Predictions of a model fitted to DFT for materials that may not exist:

- HfZr3O8 (space group P1), Br_O defect: ML-DFT-HSE06 (remark: further charges may be stable) (+/0) donor level above the valence band 4.87 eV
- LaYGa2O6 (space group C2): ML-DFT-r2SCAN hole effective mass 2.26 mₑ
- Sc2Ti3C4 (space group C2/m): ML-DFT-r2SCAN formation enthalpy -0.82 eV/atom
- amorphous Nb0.7Mg0.3O2.05 on monolayer WSe2: ML-r2SCAN with hybrid band edges (remark: a learned potential made the glass; this method failed a lab check) electron tunneling barrier 0.15 eV
- CuBe (space group Pm-3m): ML-DFT-r2SCAN intrinsic resistivity at 300 K 4.25 μΩ-cm
- (10-10) TlSc3Zr2N4 surface (space group P6_3/mmc): ML-DFT-r2SCAN workfunction 3.13 eV
- PdSi/diamond(001) stack: ML-r2SCAN with HSE06 band edges (remark: this method failed a lab check) φBn 4.59 eV
- SrNi5Ge2 (space group Immm): ML-DFT-r2SCAN unscreened plasma frequency 3.48 eV
- Mg2TaN3 (space group Cmc21), C on N's site, in the growth that favours it most: ML-r2SCAN with HSE06 band edges (remark: further charges may be stable) formation energy with the Fermi level at midgap 1.65 eV
- Dy4Zn3Al3As9 (space group P-3m1): ML-r2SCAN and r2SCAN+rVV10 low-frequency dielectric constant 19.7
- BaY4S7 (space group P21/c): ML-DFT-r2SCAN (remark: without LO-TO splitting) maximum zone-center phonon frequency (no LO-TO splitting) 349 cm^-1
- Fe4B6O13 (space group P2_1): ML-r2SCAN+U+rVV10 modulus of rigidity 63 GPa